Approximate values from a learned model for materials that may not exist:

ML-DFT (r2SCAN) gives the (100) surface of MoCoAs (Pnma) a work function φ of 4.34 eV.
ML-DFT (r2SCAN) gives calcium cadmium oxide (CaCdO2) (Pnma, orthorhombic) (remark: without LO-TO splitting) a top zone-centre optical mode of 534 cm⁻¹.
ML-DFT (r2SCAN) gives amorphous B62N38 at 3.434 g/cm³ (remark: a learned potential made the glass) an εs of 11.0.
ML-DFT (r2SCAN) gives a (010)-oriented Fe6GaN3O6 surface (Cmcm, orthorhombic) (from the bulk band edges) an ionization energy of 6.14 eV.